Surrogate-model predictions

| formula | functional | remark | work of separation [J/m²] |
|---|---|---|---|
| cubic ZnGa2O4 (100) with a hexagonal Ru (10-10) overlayer | ML-r²SCAN+rVV10 | this method failed a lab check: work of separation | 2.18 |
| cubic Pd3Sn (100) with a fcc Cu (111) overlayer | ML-r²SCAN+rVV10 | - | 3.49 |
| cubic Ge (111) with an orthorhombic Fe3Al2Si4 (010) overlayer | ML-r²SCAN+rVV10 | this method failed a lab check: work of separation | 2.14 |
| ε-GaSe (0001) with a hexagonal BaAg5 (0001) overlayer | ML-r²SCAN+rVV10 | this method failed a lab check: work of separation | 0.57 |
| tetragonal Ta2Ni (110) with a hexagonal Co (0001) overlayer | ML-r²SCAN+rVV10 | - | 5.15 |
| monoclinic Te2O5 (100) with a rutile RuO2 (100) overlayer | ML-r²SCAN+rVV10 | this method failed a lab check: work of separation | 1.84 |
| cubic ZnS (111)A with a hexagonal TlInS2 (0001) overlayer | ML-r²SCAN+rVV10 | - | 0.29 |
| C15 LuIr2 (111) with a CsCl-type TmTl (111) overlayer | ML-r²SCAN+rVV10 | - | 3.97 |
| β′-TaRu (111) with a tetragonal MoSi2 (001) overlayer | ML-r²SCAN+rVV10 | - | 4.7 |
| tetragonal CuAlSe2 (110) with a tetragonal BaHI (001) overlayer | ML-r²SCAN+rVV10 | - | 0.19 |
| Fm-3m LiI(110) on I-42m Cu2CdGeTe4(001) | ML-r²SCAN+rVV10 | - | 0.35 |
| orthorhombic SrSn (010) with a monoclinic MoO2 (100) overlayer | ML-r²SCAN+rVV10 | - | 1.34 |
| orthorhombic Ag3Sn (100) with a Td-WTe2 (001) overlayer | ML-r²SCAN+rVV10 | - | 0.58 |
| P42/mnm MnF2(110) on P2/c MgWO4(11-1) | ML-r²SCAN+rVV10 | - | 1.01 |
| I41/amd Mo2N(001) on Cmcm CaAg(111) | ML-r²SCAN+rVV10 | - | 1.89 |
| cubic Li2S (111) with a Chevrel-phase Mo3Te4 (01-12) overlayer | ML-r²SCAN+rVV10 | this method failed a lab check: work of separation | 0.26 |
| trirutile MgTa2O6 (101) with a cubic BAs (110) overlayer | ML-r²SCAN+rVV10 | - | 1.08 |
| tetragonal Nb3Si2 (111) with a hexagonal Ti (0001) overlayer | ML-r²SCAN+rVV10 | - | 4.37 |
| tetragonal Cu2CdSnS4 (001) with an orthorhombic PtGe2 (101) overlayer | ML-r²SCAN+rVV10 | this method failed a lab check: work of separation | 0.79 |
| bcc Ta (110) with a hexagonal CrSb (0001) overlayer | ML-r²SCAN+rVV10 | - | 3.25 |
| L12 CuAu3 (110) with a cubic RhSi (100) overlayer | ML-r²SCAN+rVV10 | - | 2.55 |
| tetragonal LuPO4 (110) with a cubic YSe (100) overlayer | ML-r²SCAN+rVV10 | this method failed a lab check: work of separation | 0.78 |
| orthorhombic CaH2 (001) with an anti-ThCr2Si2-type Gd2BiO2 (101) overlayer | ML-r²SCAN+rVV10 | this method failed a lab check: work of separation | 0.84 |
| cubic CoSi2 (111) with a fcc Co (111) overlayer | ML-r²SCAN+rVV10 | - | 4.1 |